Machine-learning estimates for real and hypothetical materials (not simulated directly):

V4Be2Ta4C11 (P4/nmm); ML-r²SCAN; electrical resistivity at 300 K: 35.1 μΩ-cm
GaAs/Al0.1875Ga0.8125As on Cd0.125Mg0.875S0.9375Se0.0625(001); ML-HSE06 + SOC (remark: this method failed a lab check); valence band discontinuity ΔE_v (positive if higher in GaAs): 0.12 eV
GaFe2B2 (Cmmm), neutral Ga vacancy, Ga-rich chemical potentials; ML-r²SCAN; E_f: 0.93 eV
Mg4Ag4Sn2B12W3 (P-3m1); ML-r²SCAN; bare plasma frequency ω_pl: 3.83 eV